Estimated by a model fitted to DFT

Compound & Symmetry & Case & Functional & Complex binding energy (> 0 is attractive) for Sr$_{\mathrm{Hf}}^{2-}$ + Cu$_{\mathrm{i}}^{1+}$ ⇌ (Sr$_{\mathrm{Hf}}$–Cu$_{\mathrm{i}}$)$^{1-}$ [eV] \\
\hline
polar orthorhombic hafnium oxide & Pca2$_{1}$ & strontium-copper pair (Sr$_{\mathrm{Hf}}$–Cu$_{\mathrm{i}}$) & ML-predicted DFT-HSE06 & 0.62 \\